A fitted model's guesses for known or invented materials (not first-principles results):

hexagonal MgPtAl in P6_3/mmc, #194 was studied in ML-DFT-r2SCAN, where its bandwidth of hyperbolic dispersion equals 0.000 eV. Within ML-DFT-r2SCAN, tetragonal Ca2Al7BPt3Rh2 in P4/mmm, #123 is found to have a bandwidth of hyperbolic dispersion of 0.000 eV. LuYAsTe in R3m was studied in ML-r2SCAN+rVV10, where its bandwidth of hyperbolic dispersion equals 0.532 eV. hexagonal InSnS2 in P6_3/mmc, #194 was studied in ML-r2SCAN+rVV10, where its bandwidth of hyperbolic dispersion equals 0.062 eV. orthorhombic Y6Ag5Zn in Cmmm, #65 was studied in ML-DFT-r2SCAN, where its bandwidth of hyperbolic dispersion equals 0.000 eV. Within ML-DFT-r2SCAN, trigonal RaYAu2Ge2 in P-3m1, #164 is found to have a bandwidth of hyperbolic dispersion of 0.000 eV. Within ML-DFT-r2SCAN, tetragonal Ca2Ni3PtSi4 in P-4m2, #115 is found to have a bandwidth of hyperbolic dispersion of 0.000 eV. Within ML-DFT-r2SCAN, tetragonal La2Mg4Co9Rh9 in I4/mmm, #139 is found to have a bandwidth of hyperbolic dispersion of 0.000 eV. tetragonal Sc2InIr3 in P4/mmm, #123 was studied in ML-DFT-r2SCAN, where its bandwidth of hyperbolic dispersion equals 0.000 eV. SrCaRhSb in R3m was studied in ML-r2SCAN+rVV10, where its bandwidth of hyperbolic dispersion equals 0.001 eV. Within ML-DFT-r2SCAN, CaZr3Ru2 in P4/mmm is found to have a bandwidth of hyperbolic dispersion of 0.000 eV. trigonal BaMgPt2Ge2 in P-3m1, #164 was studied in ML-DFT-r2SCAN, where its bandwidth of hyperbolic dispersion equals 0.734 eV.